Learned estimates of DFT results for possibly hypothetical materials (not calculations)

ML-RPBE gives a (0 0 1) slab of Ir3 O8 Ru1 in Immm a ΔE_CO* (RPBE) of -1.75 eV.

ML-r2SCAN meta-GGA predicts that a (2 0 1) slab of Ga1 P2 Sc4 in P4/mmm has an O adsorption energy (r2SCAN) of -3.18 eV.

an ML model of the study of adsorption in HSE06 (starting from r2SCAN's structures) gives a (1 1 1) slab of C3 Ge12 Hf8 Ta2 in Fm-3m a HSE06-calculated nitrogen adsorption energy ΔE_N of -1.20 eV.

ML-RPBE gives the (0001) surface of Sr8CaP6 in R-3 a DFT-RPBE adsorption energy E_ads of H of 0.11 eV.

an ML model of the study of adsorption in HSE06 (starting from r2SCAN's structures) predicts that a (0 1 0) slab of C4 Lu4 Ni13 in Cmmm has a HSE06-calculated fluorine adsorption energy ΔE_F of -2.11 eV.

ML-r2SCAN meta-GGA gives a (1 0 0) slab of Hf4 Nb3 S11 in Pa-3 an O adsorption energy (r2SCAN) of -1.17 eV.

ML-RPBE gives a (1 0 0) slab of Mo1 N1 O1 Rb2 Zr2 in I4/mmm a ΔE_NH₃* (RPBE) of -0.53 eV.

ML-r2SCAN meta-GGA gives the (10-17) surface of Ti6ReRu2Rh2O in R-3m a N adsorption energy (r2SCAN) of -2.33 eV.

ML-RPBE gives the (111) surface of CoZn2Ga in P4/mmm a DFT-RPBE adsorption energy E_ads of O of 0.30 eV.

an ML model of the study of adsorption in HSE06 (starting from r2SCAN's structures) predicts that the (10-11) surface of Ca4CuP3 in P63/mmc has a HSE06-calculated sulfur adsorption energy ΔE_S of -1.77 eV.

ML-r2SCAN meta-GGA predicts that a (1 2 0) slab of Ca1 Ge4 Ni4 in P4₂/n has a H₂O adsorption energy using the regularized-restored SCAN (r²SCAN) functional of -0.74 eV.

ML-r2SCAN meta-GGA predicts that a (2 1 1) slab of Au2 N1 Ta3 in P4₁32 has a F adsorption energy (r2SCAN) of -2.66 eV.

an ML model of the study of adsorption in HSE06 (starting from r2SCAN's structures) gives a (2 0 1) slab of Au2 Ba8 Cu1 N2 in P4/mmm a HSE06-calculated hydrogen adsorption energy ΔE_H of -0.73 eV.

ML-RPBE gives a (1 1 0) slab of Co1 Cr2 Ge6 Sc3 in Pn-3 a DFT-RPBE adsorption energy E_ads of O of -1.49 eV.

an ML model of the study of adsorption in HSE06+D4 (starting from r2SCAN's structures) gives a (1 1 0) slab of magnesium polonide in F-43m a ΔE_S* (HSE06+D4) of 0.03 eV.

ML-RPBE predicts that a (3 1 0) slab of La3 Si4 in C2/m has a DFT-RPBE adsorption energy E_ads of H of -0.31 eV.

ML-RPBE predicts that the (100) surface of NdCuBi2 in P4/nmm has a ΔE_CO* (RPBE) of -0.70 eV.

ML-r2SCAN meta-GGA predicts that a (10-12) slab of Ga1 La3 S7 Zn1 in P6₃ has a H adsorption energy (r2SCAN) of 0.35 eV.

ML-r2SCAN meta-GGA predicts that a (0 0 1) slab of C1 Mn1 Mo2 Si2 in P4/mmm has an O adsorption energy (r2SCAN) of -0.74 eV.

ML-r2SCAN meta-GGA predicts that a (0001) slab of Co3 Mn1 Ni2 in R-3m has a NH₃ adsorption energy using the regularized-restored SCAN (r²SCAN) functional of -0.93 eV.

ML-r2SCAN meta-GGA predicts that a (2 1 1) slab of As8 Cu7 Dy8 Mo1 in I4 has a NH₃ adsorption energy using the regularized-restored SCAN (r²SCAN) functional of -1.26 eV.

ML-RPBE predicts that a (0 1 0) slab of Ni1 Pt2 Sn6 in Immm has a DFT-RPBE adsorption energy E_ads of C of 4.16 eV.

ML-RPBE predicts that a (3 0 1) slab of Ga5 Pd4 in I4/mmm has a DFT-RPBE adsorption energy E_ads of H of 0.10 eV.

ML-RPBE predicts that a (1 3 1) slab of Cu2 Pd8 Pt1 in C2/m has a DFT-RPBE adsorption energy E_ads of S of -1.53 eV.